Estimates, from a fitted model

Columns: ML-estimated elastic constant C13 [GPa]; ML-estimated formation enthalpy [eV/atom]; ML-estimated average atomic volume [Å³]; ML-estimated polycrystalline Young's modulus [GPa]
KLuF4 is 33 -3.97 15.4 64
Cr3C4 is 110 -0.02 8.4 349
zinc hydride is 16 0.04 11.1 39.4
PbZr0.97Ti0.03O3 is 69 -2.69 14.3 137
AlZnO3 is 110 -2.61 9.4 252
Ti0.9Fe0.1 is 77 -0.05 16.8 109
SbMg2 is 26 -0.38 25 48.8
Tm2Ca3As6O15 is 34 -2.40 15.0 72
SiB2N5 is 54 -0.87 11.7 156
Mg2Ru2Ce is 67 -0.26 19.4 88
Sn0.95Co0.05O (P4/nmm) is 19 -1.44 18.1 65
Bi0.4Cr0.6Se1.97 is 23 -0.48 23 53
Ta3Si4 is 110 -0.49 14.9 325
Ca2Sb3P2 is 22 -0.64 26 61
Tb0.5Dy0.5 is 25 -0.06 32 56
Fe8Ga4Sr3B6O29 is 100 -2.32 10.7 147
Al0.92Sc0.08N is 110 -1.66 10.7 276
Al0.8Y0.2N (P63mc) is 120 -1.63 11.5 226
Cu4LaAs3O13 is 78 -1.58 12.5 103
FeH3 is 57 0.08 5.7 220
Al2GeCoO6 is 110 -2.60 9.8 252
CeAsIn5 is 37 -0.46 26 70
Si0.25Y0.75 is 35 -0.55 27 91